Estimated by a model fitted to DFT

Cd on Ga moving with a neighbouring V_Ga in charge state -3 in Ga2O3 in C2/m (β-phase) was studied in estimated r2SCAN, where its migration enthalpy equals 2.02 eV.

Within ML-estimated HSE06, Hf_Si–V_Si pair with charge 0 in SiC (4H) is found to have a long-range migration barrier of 5.53 eV.

Within ML-HSE06, the nearest-neighbour configuration of La on the Hf sublattice and interstitial Ni in monoclinic HfO2 is found to have a binding energy at E_F = mid-gap of 0.51 eV.

Within ML-predicted HSE06, a F_i interstitial beside zinc on the aluminum site in sapphire (Al2O3) is found to have a binding energy (attraction positive) for Zn_Al(+1) + F_i(+1) → Zn_Al–F_i(+2) of 0.09 eV.

Within surrogate HSE06, aluminum in place of one indium atom next to calcium replacing an indium atom in bixbyite In2O3 in Ia-3 (remark: shallow levels aren't counted) is found to have a transition level above valence band (+2/+1) of 0.13 eV.

Migration of interstitial phosphorus in GaSb in F-43m (zinc-blende, charge 0) was studied in ML-r2SCAN, where its long-range migration barrier equals 0.6 eV.

Within estimated HSE06, the As_Ge-Br_O complex in rutile GeO2 is found to have a binding energy (positive if they attract) (between neutral defects) of 1.22 eV.

A complex of a Na_Zn substitution and a gallium vacancy in InGaZnO4 in P2/m (an ordered alloy) was studied in ML-HSE06 (remark: shallow levels aren't counted), where its transition level above valence band (-3/-4) equals 2.19 eV.

The Ca-on-Al substitution as a nearest neighbour of S at a site normally held by As in zinc-blende AlAs was studied in ML-HSE06, where its reaction energy gain for Ca_Al(-1) + S_As(+1) → Ca_Al–S_As(0) equals 0.95 eV.

Within surrogate HSE06, a complex of a Ca_Al substitution and iron on the aluminum site in wurtzite AlN in P63mc is found to have an energy lowering upon pairing, Ca_Al(0) + Fe_Al(0) → Ca_Al–Fe_Al(0) of 0.44 eV.

A complex of the Nb_Ga substitutional defect and a single Zr atom replacing Ga at nearest-neighbour separation in cubic GaAs was studied in estimated HSE06 (remark: shallow levels aren't counted), where its transition level above valence band (+3/+2) equals 0.1 eV.

Within ML-estimated HSE06, a nearest-neighbor pair of a Ta_Hf substitution and a Fe_Hf substitution in Hf0.5Zr0.5O2 in hafnia's polar orthorhombic form, with Hf and Zr in alternate (001) planes (remark: shallow levels aren't counted) is found to have a thermodynamic 0/-1 level above the valence band of 3.11 eV.

Within ML-r2SCAN, Cr migration by the interstitial mechanism in BN in F-43m (zinc-blende, charge +1) is found to have a migration barrier of 1.99 eV.

Within ML-predicted HSE06, Sc on Ga's site next to interstitial vanadium (V, which isn't a vacancy) in wurtzite GaN in P63mc is found to have a binding energy (positive if they attract) (between neutral defects) of 0.49 eV.

A vanadium interstitial defect paired with a substitutional Ga impurity in cubic diamond (C) was studied in surrogate hybrid DFT (HSE06), where its pairing energy (Ga(C)′ + vanadium(i)^× → (Ga(C)–vanadium(i))′, energy released on pairing) equals 1.14 eV.

An interstitial Li atom next to Fe occupying one Si site in α-quartz SiO2 was studied in ML-HSE06, where its charge-neutral pair binding energy equals 6.53 eV.